This document contains no calculations or measurements, only machine-learned estimates of what each named method would give. Some random noise has been added.

Question: For Pd(111) on ZrO2(-111) (baddeleyite structure) with an amount of C equivalent to 0.89 ML between them (remark: not checked against measurements), what is the relaxed work of adhesion in estimated r2SCAN? Answer: 0.71 J/m2.
The association energy (energy released on pairing, with all species neutral) for an empty Ga lattice site with a single W atom replacing Ga as its nearest neighbour in InGaAs2 (P-4m2), according to estimated HSE06, is 0.7 eV.
We report the estimated HSE06 incremental interstitial binding energy for a single Al interstitial added to a monovacancy with two Te substituted in its first shell in Ge (Fd-3m) (remark: all defects neutral) as about 3.1 eV.
The short answer is that the estimated HSE06 interstitial trapping energy for one vanadium atom in an interstitial position trapped by a vacancy decorated with three N on adjacent substitutional sites in Si (remark: all defects neutral) is about 1.41 eV.
When one Co atom in place of a host Zr atom paired with interstitial W at nearest-neighbour distance in monoclinic ZrO2 is treated with estimated HSE06, the binding energy (neutral pair relative to its separate neutral parts, positive if bound) is 6.9 eV.
In the estimated r2SCAN description of interstitial Ag at the Si(001) face beneath a layer of amorphous AlO1.29N0.14 (remark: an idealized interface; a learned potential made the glass), the segregation energy (negative when the best interface site is more stable than a site inside the semiconductor) is about -1.26 eV.
In estimated HSE06, the interstitial binding energy (relative to the existing neutral cluster and a distant neutral interstitial, positive if bound) associated with interstitial F bound to a cluster of three B substituted next to a vacancy in silicon is about 3.5 eV.
For the Mg-on-Si substitution and vanadium on the Si sublattice in adjacent positions in the Si lattice (remark: all defects neutral), the defect-defect binding energy at the estimated HSE06 level of theory is about 1.8 eV.
The predicted pairwise binding energy for a complex of substitutional Li and one Se atom in place of a host Ge atom at nearest-neighbour separation in Ge (Fd-3m) (remark: all defects neutral), using estimated HSE06, is 2.1 eV.
For the pair dissociation energy (energy needed to split the neutral pair into isolated neutral defects) for one Cu atom in place of a host Ge atom and substitutional P on the Ge site in adjacent positions in the germanium lattice, the estimated HSE06 value is 1.9 eV.
Using estimated HSE06, we find that the pairwise binding energy for one Ba atom in place of a host Ge atom in the first coordination shell of one O atom in place of a host Ge atom in Ge (remark: all defects neutral) is about 3.0 eV.
